- Er(OH)Se in Pnnm: ML-r²SCAN+rVV10 shear modulus G 34.6 GPa